At the ML-r2SCAN+rVV10 with HSE06 band edges level, an O$_\text{Sb}$ center in calcium gold antimonide Ca$_{2}$AuSb (space group Fm$\bar{3}$m) (remark: further charges may be stable) shows a transition level above valence band (+1/0) of 0.1 eV.
At the ML-r2SCAN with HSE06 band edges level, a H$_\text{i}$ center in C (space group Fd$\bar{3}$m) (remark: further charges may be stable) shows a transition level above valence band (+1/0) of 1.5 eV.
At the ML-HSE06 level, a Va$_\text{Sb}$ center in Sr$_{6}$Sb$_{2}$AsP (space group P2$_{1}$/c) (remark: further charges may be stable) shows a transition level above valence band (+1/0) of 1.5 eV.
According to ML-HSE06, a Se$_\text{As}$ center in Ga$_{2}$Al$_{2}$As$_{2}$O$_{9}$ (space group Pbam) (remark: further charges may be stable) has a transition level above valence band (+1/0) of 2.8 eV.
At the ML-HSE06 level, a F$_\text{O}$ center in lutetium tungsten oxide Lu$_{6}$WO$_{12}$ (space group R$\bar{3}$) (remark: further charges may be stable) shows a transition level above valence band (+1/0) of 3.5 eV.
At the ML-r2SCAN with HSE06 band edges level, a Te$_\text{As}$ center in titanium rhodium iridium arsenide Ti$_{2}$RhIrAs$_{2}$ (space group Pm) (remark: further charges may be stable) shows a transition level above valence band (+1/0) of 1.7 eV.
At the ML-HSE06 level, an O$_\text{P}$ center in HgIn$_{4}$P$_{4}$S (space group R3m) (remark: further charges may be stable) shows a transition level above valence band (+1/0) of 1.1 eV.
At the ML-r2SCAN with HSE06 band edges level, a Co$_\text{Ti}$ center in SrTiSiO$_{5}$ (space group C2/c) (remark: further charges may be stable) shows a transition level above valence band (+1/0) of 1.2 eV.
At the ML-HSE06 level, a Cs$_\text{i}$ center in cesium neodymium sulfide CsNdS$_{2}$ (space group R$\bar{3}$m) (remark: further charges may be stable; 4f levels left out) shows a transition level above valence band (+1/0) of 3.0 eV.
At the ML-r2SCAN with HSE06 band edges level, a Li$_\text{i}$ center in K$_{2}$TiO$_{2}$S (space group Cmcm) (remark: further charges may be stable) shows a transition level above valence band (+1/0) of 3.3 eV.
At the ML-DD-RSH-CAM level, a Va$_\text{O}$ center in radium cerium oxide Ra$_{2}$CeO$_{4}$ (space group Pbam) (remark: further charges may be stable) shows a transition level above valence band (+1/0) of 4.3 eV.
At the ML-r2SCAN+rVV10 with HSE06 band edges level, a Ni$_\text{Sn}$ center in bismuth indium tin selenide Bi$_{3}$InSn$_{2}$Se$_{8}$ (space group C2/m) (remark: further charges may be stable) shows a transition level above valence band (+1/0) of 0.1 eV.
At the ML-HSE06 level, a Si$_\text{N}$ center in Ca(SCN)$_{2}$ (space group C2/c) (remark: further charges may be stable) shows a transition level above valence band (+1/0) of 1.9 eV.
At the ML-DD-RSH-CAM level, a F$_\text{S}$ center in Ga$_{2}$Se$_{2}$S (space group Imm2) (remark: further charges may be stable) shows a transition level above valence band (+1/0) of 1.8 eV.
At the ML-HSE06 level, a Sr$_\text{K}$ center in potassium dysprosium sulfide KDyS$_{2}$ (space group R$\bar{3}$m) (remark: further charges may be stable; 4f levels left out) shows a transition level above valence band (+1/0) of 3.2 eV.
At the ML-HSE06 level, a Te$_\text{Sb}$ center in yttrium copper antimonide Y$_{3}$Cu$_{3}$Sb$_{4}$ (space group I$\bar{4}$3d) (remark: further charges may be stable) shows a transition level above valence band (+1/0) of 0.6 eV.
According to ML-HSE06, a F$_\text{S}$ center in tungsten molybdenum sulfide WMoS$_{4}$ (space group Cmm2) (remark: further charges may be stable) has a transition level above valence band (+1/0) of 0.7 eV.
According to ML-r2SCAN+rVV10 with HSE06 band edges, an As$_\text{i}$ center in As$_{2}$S$_{3}$ (space group R$\bar{3}$m) (remark: further charges may be stable) has a transition level above valence band (+1/0) of 1.1 eV.
At the ML-HSE06 level, a Ge$_\text{Ga}$ center in Ga$_{5}$P$_{3}$Se$_{3}$ (space group Pmm2) (remark: further charges may be stable) shows a transition level above valence band (+1/0) of 1.3 eV.
According to ML-HSE06, a Cr$_\text{Zn}$ center in silver zinc indium sulfide AgZn$_{2}$InS$_{4}$ (space group I$\bar{4}$2m) (remark: further charges may be stable) has a transition level above valence band (+1/0) of 0.6 eV.
According to ML-HSE06, a Va$_\text{C}$ center in AlB$_{3}$C$_{3}$ (space group C2/m) (remark: further charges may be stable) has a transition level above valence band (+1/0) of 1.1 eV.
At the ML-r2SCAN with HSE06 band edges level, a N$_\text{O}$ center in strontium oxide SrO$_{3}$ (space group Aea2) (remark: further charges may be stable) shows a transition level above valence band (+1/0) of 1.1 eV.
At the ML-HSE06 level, a P$_\text{Ga}$ center in cesium gallium phosphide CsGaP$_{2}$ (space group P$\bar{4}$2$_{1}$m) (remark: further charges may be stable) shows a transition level above valence band (+1/0) of 0.8 eV.
At the ML-HSE06 level, an I$_\text{Se}$ center in lithium lanthanum yttrium selenide Li$_{3}$LaY$_{2}$Se$_{6}$ (space group C2/m) (remark: further charges may be stable) shows a transition level above valence band (+1/0) of 2.4 eV.
At the ML-HSE06 level, a Se$_\text{Sb}$ center in rhodium antimonide RhSb$_{2}$ (space group P2$_{1}$/c) (remark: further charges may be stable) shows a transition level above valence band (+1/0) of 0.2 eV.
According to ML-r2SCAN with HSE06 band edges, interstitial Ba in Ba3ZrF10 (space group Cmcm) (remark: further charges may be stable) has a transition level above valence band (+1/0) of 7.4 eV.
At the ML-r2SCAN with HSE06 band edges level, an Al$_\text{Zn}$ center in Zn$_{2}$SeS (space group R3m) (remark: further charges may be stable) shows a transition level above valence band (+1/0) of 2.6 eV.
According to ML-r2SCAN with HSE06 band edges, H on S's site in GeSnS4 (space group I-4) (remark: further charges may be stable) has a transition level above valence band (+1/0) of 1.7 eV.
According to ML-HSE06, an O$_\text{i}$ center in yttrium tungsten oxide Y$_{6}$WO$_{12}$ (space group R$\bar{3}$) (remark: further charges may be stable) has a transition level above valence band (+1/0) of 1.0 eV.
At the ML-r2SCAN+rVV10 with HSE06 band edges level, a Pd$_\text{Si}$ center in PdSiSe$_{3}$ (space group P42$_{1}$2) (remark: further charges may be stable) shows a transition level above valence band (+1/0) of 0.3 eV.
At the ML-r2SCAN with HSE06 band edges level, a Va$_\text{O}$ center in PuZnPO (space group R$\bar{3}$m) (remark: further charges may be stable) shows a transition level above valence band (+1/0) of 0.7 eV.
At the ML-r2SCAN with HSE06 band edges level, a Va$_\text{As}$ center in Zn$_{2}$Ge$_{2}$AsP$_{3}$ (space group C2) (remark: further charges may be stable) shows a transition level above valence band (+1/0) of 0.4 eV.